Output of a DFT surrogate for real and hypothetical materials (not calculations)

1. Ca$_{2}$BiF (P2$_{1}$/c), point defect Sn$_\text{Bi}$: ML-HSE06 (remark: further charges may be stable) transition level ε(0/−) measured from the VBM 0.49 eV
2. SrMg$_{5}$Sb$_{4}$ (P$\bar{3}$m1), point defect Li$_\text{Sr}$: ML-r2SCAN with HSE06 band edges (remark: further charges may be stable) transition level ε(0/−) measured from the VBM 0.00 eV
3. Ag2BiAlSe4 (I-4), Ag vacancy: ML-DD-RSH-CAM (remark: further charges may be stable) transition level ε(0/−) measured from the VBM 0.03 eV
4. Cu$_{2}$SiS$_{3}$ (Cmc2$_{1}$), point defect Si$_\text{S}$: ML-r2SCAN with HSE06 band edges (remark: further charges may be stable) transition level ε(0/−) measured from the VBM 0.89 eV
5. Ba$_{2}$ZnSi$_{2}$O$_{7}$ (C2/c), point defect Al$_\text{Si}$: ML-r2SCAN with HSE06 band edges (remark: further charges may be stable) transition level ε(0/−) measured from the VBM 1.56 eV
6. BaTaSbO$_{6}$ (P$\bar{3}$1c), point defect V$_\text{Sb}$: ML-DD-RSH-CAM (remark: further charges may be stable) transition level ε(0/−) measured from the VBM 3.68 eV
7. Ca$_{2}$GeSiP$_{4}$ (I$\bar{4}$), point defect Al$_\text{Ge}$: ML-r2SCAN with HSE06 band edges (remark: further charges may be stable) transition level ε(0/−) measured from the VBM 0.13 eV
8. germanium diselenide (Fdd2), point defect F$_\text{Se}$: ML-HSE06 (remark: further charges may be stable) transition level ε(0/−) measured from the VBM 1.49 eV